Calculated results with some random noise added

Within approximate HSE06, Si on Ge's site next to interstitial H in α-quartz GeO2 in P3121 (remark: the host may rearrange around Si_Ge–H_i(-1); the host may rearrange around H_i(-1)) is found to have a binding energy Eb (> 0 is attractive) for Si_Ge^{0} + H_i^{-} ⇌ (Si_Ge–H_i)^{-} of -0.2 eV.
A Mg_Si-Hf_Si pair in β-silicon nitride was studied in approximate HSE06, where its binding energy Eb (> 0 is attractive) for Hf_Si^{0} + Mg_Si^{0} ⇌ (Hf_Si–Mg_Si)^{0} equals 0.49 eV.
Within approximate HSE06, a Zr_Ga-Zr_Ga pair in β-gallium oxide is found to have a binding energy Eb (> 0 is attractive) for neutral pair from neutral constituents of 0.19 eV.
Within approximate HSE06, an In_Hf-C_O pair in monoclinic hafnium oxide is found to have a binding energy Eb (> 0 is attractive) for C_O^{+} + In_Hf^{-} ⇌ (C_O–In_Hf)^{0} of 0.67 eV.
A Ca_Ga-Be_Ga pair in wurtzite gallium nitride in P63mc, hexagonal was studied in approximate HSE06 (remark: the host may rearrange around Be_Ga–Ca_Ga(+1)), where its binding energy Eb (> 0 is attractive) for Be_Ga^{0} + Ca_Ga^{+} ⇌ (Be_Ga–Ca_Ga)^{+} equals 1.52 eV.
Within approximate HSE06, a V_Sn-N_O pair in alpha-tin monoxide is found to have a binding energy Eb (> 0 is attractive) for N_O^{-} + V_Sn^{2-} ⇌ (N_O–V_Sn)^{3-} of -0.99 eV.
An O_As-B_Ga pair in ZB gallium arsenide was studied in approximate HSE06 (remark: B_Ga–O_As(-3) has rearranged away from the named sites; the host may rearrange around O_As(-1)), where its binding energy Eb (> 0 is attractive) for B_Ga^{0} + O_As^{-} + 2 e⁻ ⇌ (B_Ga–O_As)^{3-} equals 0.65 eV.
A Nb_Zr-Cl_O pair in monoclinic zirconia in P21/c, monoclinic was studied in approximate HSE06, where its binding energy Eb (> 0 is attractive) for Cl_O^{0} + Nb_Zr^{-} ⇌ (Cl_O–Nb_Zr)^{-} equals 0.56 eV.
O on P's site next to Se on P's site in zinc-blende InP in F-43m was studied in approximate HSE06, where its binding energy Eb (> 0 is attractive) for O_P^{+} + Se_P^{+} ⇌ (O_P–Se_P)^{2+} equals 0.34 eV.
Within approximate HSE06, a Ge_In-F_O pair in bixbyite indium oxide in Ia-3, cubic is found to have a binding energy Eb (> 0 is attractive) for EF at midgap of -0.51 eV.
Within approximate HSE06, a V_C-V_C pair in 4H-silicon carbide is found to have a binding energy Eb (> 0 is attractive) for V_C^{+} + V_C^{2+} ⇌ (V_C–V_C)^{3+} of -0.03 eV.
Within approximate HSE06, a V_O-Ga_Hf pair in HZO in Pc, monoclinic (an ordered alloy) is found to have a binding energy Eb (> 0 is attractive) for Ga_Hf^{-} + V_O^{0} ⇌ (Ga_Hf–V_O)^{-} of 1.13 eV.
Within approximate HSE06, Al on Zn's site next to a vacancy of Zn in wurtzite ZnO in P63mc is found to have a binding energy Eb (> 0 is attractive) for neutral pair from neutral constituents of 2.49 eV.
A vacancy of Ge next to a vacancy of Ge in zinc-blende SiGe in F-43m (an ordered alloy) was studied in approximate HSE06 (remark: v_Ge–v_Ge(0) can rearrange into a lower defect; v_Ge(0) can rearrange into a lower defect), where its binding energy Eb (> 0 is attractive) for V_Ge^{0} + V_Ge^{0} ⇌ (V_Ge–V_Ge)^{0} equals 1.4 eV.
Within approximate HSE06, a N_O-Al_Ga pair in IGZO in P2/m, monoclinic (an ordered alloy) is found to have a binding energy Eb (> 0 is attractive) for neutral pair from neutral constituents of -0.58 eV.
Within approximate HSE06, a Na_Zn-Na_Zn pair in cubic zinc sulfide is found to have a binding energy Eb (> 0 is attractive) for Na_Zn^{-} + Na_Zn^{-} + 2 h⁺ ⇌ (Na_Zn–Na_Zn)^{0} of 1.44 eV.
A V_O-N_O pair in cuprite (cuprous oxide) was studied in approximate HSE06, where its binding energy Eb (> 0 is attractive) for EF at the CBM equals 0.2 eV.
Within approximate HSE06, a S_Si-Ge_Si pair in silicon-I is found to have a binding energy Eb (> 0 is attractive) for Ge_Si^{0} + S_Si^{+} ⇌ (Ge_Si–S_Si)^{+} of -0.4 eV.
Within approximate HSE06, Mg on Al's site next to Mg on Al's site in θ-Al2O3 in C2/m is found to have a binding energy Eb (> 0 is attractive) for Mg_Al^{0} + Mg_Al^{0} ⇌ (Mg_Al–Mg_Al)^{0} of -0.18 eV.
Within approximate HSE06, an O_N-O_N pair in h-boron nitride in P63/mmc, hexagonal is found to have a binding energy Eb (> 0 is attractive) for O_N^{+} + O_N^{+} ⇌ (O_N–O_N)^{2+} of -1.76 eV.
As on C's site next to As on C's site in C in Fd-3m was studied in approximate HSE06, where its binding energy Eb (> 0 is attractive) for EF at midgap equals -3.22 eV.
A H_i-V_N pair in wurtzite aluminum nitride was studied in approximate HSE06, where its binding energy Eb (> 0 is attractive) for V_N^{+} + H_i^{-} ⇌ (V_N–H_i)^{0} equals 1.51 eV.
Within approximate HSE06, a Li_i-Al_Si pair in α-quartz silica is found to have a binding energy Eb (> 0 is attractive) for Al_Si^{-} + Li_i^{+} ⇌ (Al_Si–Li_i)^{0} of 1.51 eV.
A Zr_Sc-Al_Sc pair in cubic scandium oxide was studied in approximate HSE06, where its binding energy Eb (> 0 is attractive) for Al_Sc^{0} + Zr_Sc^{+} ⇌ (Al_Sc–Zr_Sc)^{+} equals -0.01 eV.